Estimated by a model fitted to DFT

Cd1 Te1 in #216, vacancy-assisted diffusion of substitutional sulfur on tellurium sites, zinc-blende, doubly positive by estimated r2SCAN -> migration barrier 1.14 eV
wurtzite GaN, yttrium–fluorine complex (Y(Ga)–F(i)) by ML-HSE06 -> complex binding energy (Y(Ga)[0] + F(i)[+] ⇌ (Y(Ga)-F(i))[+], positive means attraction) 0.55 eV
baddeleyite-type HfO2, manganese–sodium complex (Mn(i)–Na(i)) by estimated HSE06 -> complex binding energy (Mn(i)[-] + Na(i)[0] ⇌ (Mn(i)-Na(i))[-], positive means attraction) 0.55 eV
3C-SiC, aluminum–nitrogen complex (Al(C)–N(C)) by surrogate HSE06 -> complex binding energy (neutral defects, positive means attraction) 1.64 eV